MgBi2SnAs4 [Cc, monoclinic], In in an interstitial position by an ML model of the study of a defect (r2SCAN+rVV10, against HSE06's band edges) (remark: further charges may be stable) → defect formation energy at mid-gap under the most favorable growth conditions 1.6 eV
Gd9Tm10Ga5O36 [P-6m2, hexagonal], H in an interstitial position by an ML model of the study of a defect (r2SCAN, against HSE06's band edges) (remark: further charges may be stable) → defect formation energy at mid-gap under the most favorable growth conditions 0.6 eV
RbVTeO6 [Ima2], interstitial Li by an ML model of the study of a defect (r2SCAN, against HSE06's band edges) (remark: further charges may be stable) → defect formation energy at mid-gap under the most favorable growth conditions -0.1 eV
ordered In0.25Al0.75P [P-43m, cubic], Ag incorporated on the In sublattice by an ML model of the study of a defect (r2SCAN, against HSE06's band edges) (remark: further charges may be stable) → defect formation energy at mid-gap under the most favorable growth conditions 1.7 eV
ordered Mg0.25Cd0.75O [F-43m, cubic], P incorporated on the O sublattice by an ML model of the study of a defect (r2SCAN, against HSE06's band edges) (remark: further charges may be stable) → defect formation energy at mid-gap under the most favorable growth conditions 3.0 eV
SrIn2SnO6 [R3, rhombohedral], O interstitial, at the allowed chemical potentials that minimize its formation energy by ML-r2SCAN with HSE06 band edges (remark: further charges may be stable) → ΔHf (EF = E_VBM + Eg/2) 2.6 eV
GaSb [P63mc], interstitial Ni, in the growth that favours it most by ML-r2SCAN+rVV10 with HSE06 band edges (remark: further charges may be stable) → ΔHf (EF = E_VBM + Eg/2) 1.7 eV
Bi2WO6 [Aea2], Cl on O's site by an ML model of the study of a defect (r2SCAN, against HSE06's band edges) (remark: further charges may be stable) → defect formation energy at mid-gap under the most favorable growth conditions 1.0 eV
As2Te2Se [R-3m, rhombohedral], Cl in an interstitial position by an ML model of the study of a defect (r2SCAN+rVV10, against HSE06's band edges) (remark: further charges may be stable) → defect formation energy at mid-gap under the most favorable growth conditions 1.7 eV
BaLu2O4 [Pnma], interstitial H, in the growth that favours it most by ML-r2SCAN with HSE06 band edges (remark: further charges may be stable) → ΔHf (EF = E_VBM + Eg/2) 0.7 eV
ordered ZnTe0.5Se0.5 [P3m1, trigonal], Cu incorporated on the Zn sublattice, at the allowed chemical potentials that minimize its formation energy by ML-r2SCAN+rVV10 with HSE06 band edges (remark: further charges may be stable) → ΔHf (EF = E_VBM + Eg/2) 0.0 eV
In2Se2S [I41md, tetragonal], As incorporated on the Se sublattice, at the allowed chemical potentials that minimize its formation energy by ML-r2SCAN+rVV10 with HSE06 band edges (remark: further charges may be stable) → ΔHf (EF = E_VBM + Eg/2) 1.2 eV
YTa3O9 [P21/m, monoclinic], O interstitial by an ML model of the study of a defect (r2SCAN, against HSE06's band edges) (remark: further charges may be stable) → defect formation energy at mid-gap under the most favorable growth conditions 2.3 eV
SrCu4O3 [P-1], O vacancy, in the growth that favours it most by ML-r2SCAN with HSE06 band edges (remark: further charges may be stable) → ΔHf (EF = E_VBM + Eg/2) 1.9 eV
CaFe2O4-type strontium indate, O-site vacancy, at the allowed chemical potentials that minimize its formation energy by ML-r2SCAN with HSE06 band edges (remark: further charges may be stable) → ΔHf (EF = E_VBM + Eg/2) -0.3 eV
M'-erbium tantalate, Ta-on-O antisite defect by an ML model of the study of a defect (r2SCAN, against HSE06's band edges) (remark: further charges may be stable) → defect formation energy at mid-gap under the most favorable growth conditions 2.9 eV